Predictions of a model fitted to DFT

With ML-DFT-r2SCAN, we obtain for Li₁₀PbSb₂O₁₀ in C2/m, monoclinic (remark: without LO-TO splitting) a highest optical phonon frequency at Γ of 712 1/cm.

With ML-r2SCAN+U, we obtain for TiPtO₄ in I4₁md, tetragonal (remark: without LO-TO splitting) a highest optical phonon frequency at Γ of 790 1/cm.

Calculations on SrVBiO₆ in P312, trigonal with ML-DFT-r2SCAN (remark: without LO-TO splitting) yield a highest optical phonon frequency at Γ of 671 1/cm.

With ML-DFT-r2SCAN, we obtain for Mg₂CdWO₆ in P2₁, monoclinic (remark: without LO-TO splitting) a highest optical phonon frequency at Γ of 835 1/cm.

Calculations on SrCu₂As₂ in P4/nmm, tetragonal with ML-DFT-r2SCAN (remark: without LO-TO splitting) yield a highest optical phonon frequency at Γ of 215 1/cm.

Calculations on Li₂GaBSe₄ in I4̄, tetragonal with ML-DFT-HSE06 (remark: without LO-TO splitting) yield a highest optical phonon frequency at Γ of 555 1/cm.

Calculations on Na₂HgPbS₄ in I4̄, tetragonal with ML-r2SCAN+rVV10 (remark: without LO-TO splitting) yield a highest optical phonon frequency at Γ of 319 1/cm.

With ML-DFT-r2SCAN, we obtain for cesium metavanadate in P4mm, tetragonal (remark: without LO-TO splitting) a highest optical phonon frequency at Γ of 910 1/cm.

With ML-r2SCAN+rVV10, we obtain for BaCu₂Sb₂ in Cmcm, orthorhombic (remark: without LO-TO splitting) a highest optical phonon frequency at Γ of 190 1/cm.

Calculations on Hf₇IrO₁₆ in P1, triclinic with ML-r2SCANh (remark: without LO-TO splitting) yield a highest optical phonon frequency at Γ of 790 1/cm.

With ML-DFT-r2SCAN, we obtain for La₃Al₄InO₁₂ in C2/m, monoclinic (remark: without LO-TO splitting) a highest optical phonon frequency at Γ of 793 1/cm.

Calculations on Gd₄TiSe₄O₄ in P1, triclinic with ML-DFT-r2SCAN (remark: without LO-TO splitting) yield a highest optical phonon frequency at Γ of 619 1/cm.

With ML-DFT-r2SCAN, we obtain for Ca₂PtSiO₆ in P2₁/c, monoclinic (remark: without LO-TO splitting) a highest optical phonon frequency at Γ of 793 1/cm.

With ML-DFT-r2SCAN, we obtain for Ga₂TeS₂ in Cc, monoclinic (remark: without LO-TO splitting) a highest optical phonon frequency at Γ of 372 1/cm.

With ML-DFT-r2SCAN, we obtain for CaCoRuO6 in P-31c (remark: without LO-TO splitting) a highest optical phonon frequency at Γ of 710 1/cm.

With ML-DFT-r2SCAN, we obtain for CsNd(CO₃)₂ in P1̄, triclinic (remark: without LO-TO splitting) a highest optical phonon frequency at Γ of 1560 1/cm.

With ML-DFT-r2SCAN, we obtain for lithium rubidium sulfate in P2₁/c, monoclinic (remark: without LO-TO splitting) a highest optical phonon frequency at Γ of 1204 1/cm.

Calculations on LaCoO3 in Pnma with ML-r2SCAN+U (remark: without LO-TO splitting) yield a highest optical phonon frequency at Γ of 654 1/cm.

Calculations on AgGd2VO6 in P1 with ML-r2SCAN+U (remark: without LO-TO splitting) yield a highest optical phonon frequency at Γ of 811 1/cm.

Calculations on Ti₂Pt₂AlSb in I4̄2d, tetragonal with ML-DFT-r2SCAN (remark: without LO-TO splitting) yield a highest optical phonon frequency at Γ of 340 1/cm.

Calculations on Ba₂SrWO₆ in Fm3̄m, cubic with ML-DFT-r2SCAN (remark: without LO-TO splitting) yield a highest optical phonon frequency at Γ of 834 1/cm.

Calculations on Pr2ZrS5 in Pc with ML-DFT-r2SCAN (remark: without LO-TO splitting) yield a highest optical phonon frequency at Γ of 352 1/cm.

With ML-r2SCAN+rVV10, we obtain for Cs₂HgS₂ in Pbam, orthorhombic (remark: without LO-TO splitting) a highest optical phonon frequency at Γ of 384 1/cm.

Calculations on SrCo₅As₃ in Cmcm, orthorhombic with ML-DFT-r2SCAN (remark: without LO-TO splitting) yield a highest optical phonon frequency at Γ of 313 1/cm.